Neural-network predictions for materials that may not exist (not simulated directly):

ML-r2SCAN with spin–orbit coupling predicts that Ag3 Hf1 Na1 O6 Ti1 in #189 has a valence-band spin splitting of 0.00 meV.